Estimates for ideal, clean interfaces

Q: What does surrogate r²SCAN+rVV10 give for cubic Ca3BiN(110) grown on orthorhombic Pb3O4(100)?
A: The ideal work of separation is 1.37 J m⁻².

Q: What does surrogate r²SCAN+rVV10 give for half-Heusler ZrCoBi(110) grown on orthorhombic GaO2H(100)?
A: The ideal work of separation is 0.7 J m⁻².

Q: What does surrogate r²SCAN+rVV10 give for Pm-3m ScPd3(100) on Pca21 HfO2(100) (remark: this method failed a lab check: work of separation)?
A: The ideal work of separation is 1.79 J m⁻².

Task: estimate the surrogate r²SCAN+rVV10 result for cubic HoTl(100) grown on tetragonal Cr5B3(001).
Answer: ideal work of separation 4.26 J m⁻²